Surrogate-model predictions

Q: What does ML-estimated r²SCAN+rVV10 give for CuPd(110) in contact with Sn-terminated SrSnO₃(010) (orthorhombic perovskite structure) (remark: this method failed a lab check: a work of adhesion's change between two substrates)?
A: The ideal work of separation (W_sep) is 1.8 J/m².

Q: What does ML-estimated r²SCAN+rVV10 give for Rh(110) [Fm-3m] on an YSi(010) [Cmcm] substrate?
A: The separation work is 4.5 J/m².

Q: What does ML-estimated r²SCAN+rVV10 give for HfSi₂(010) [Cmcm] on a PbS(100) [Fm-3m] substrate (remark: this method failed a lab check: work of separation)?
A: The separation work is 1.7 J/m².

Q: What does ML-estimated r²SCAN+rVV10 give for CuAlO₂(10-10) [P6₃/mmc] on a TiO₂(100) [P4₂/mnm] substrate?
A: The separation work is 1.4 J/m².

Q: What does ML-estimated r²SCAN+rVV10 give for Nb₃Ge(111) [Pm-3n] on a Nb₃Sn(111) [Pm-3n] substrate?
A: The separation work is 4.6 J/m².

Q: What does ML-estimated r²SCAN+rVV10 give for Pt₃Ge(101) [I4/mcm] on a Pt₃Si(11-1) [C2/m] substrate?
A: The separation work is 3.5 J/m².

Q: What does ML-estimated r²SCAN+rVV10 give for WC(10-10) [P-6m2] on an ErMg(111) [Pm-3m] substrate?
A: The separation work is 3.6 J/m².

Task: estimate the ML-estimated r²SCAN+rVV10 result for Ti₉Se₂(010) [Pbam] on a CuGaO₂(01-12) [R-3m] substrate (remark: this method failed a lab check: work of separation).
Answer: separation work 1.6 J/m²

Q: What does ML-estimated r²SCAN+rVV10 give for TaN(10-10) [P-62m] on a B₆P(0001) [R-3m] substrate (remark: this method failed a lab check: work of separation)?
A: The separation work is 5.2 J/m².

Task: estimate the ML-estimated r²SCAN+rVV10 result for V₃Si(100) [Pm-3n] on a Pt₂Ge₃(001) [Pnma] substrate.
Answer: separation work 3.2 J/m²

Task: estimate the ML-estimated r²SCAN+rVV10 result for Ta₂C(0001) [P-3m1] on a VB₂(10-11) [P6/mmm] substrate.
Answer: separation work 5.2 J/m²

Task: estimate the ML-estimated r²SCAN+rVV10 result for Ga(001) [Cmce] on a Pd(100) [Fm-3m] substrate.
Answer: separation work 4.1 J/m²

Q: What does ML-estimated r²SCAN+rVV10 give for ZrGe₂(010) [Cmcm] on an Au(110) [Fm-3m] substrate?
A: The separation work is 2.4 J/m².

Q: What does ML-estimated r²SCAN+rVV10 give for Pm-3m YZn(110) on Im-3m Cr(100)?
A: The separation work is 2.6 J/m².

Task: estimate the ML-estimated r²SCAN+rVV10 result for WSe₂(0001) [P6₃/mmc] on a MgBe₂N₂(0001) [P-3m1] substrate.
Answer: separation work 0.3 J/m²

Task: estimate the ML-estimated r²SCAN+rVV10 result for MoSi₂(110) [I4/mmm] on a La₂O₃(01-11) [P-3m1] substrate (remark: this method failed a lab check: work of separation).
Answer: separation work 1.3 J/m²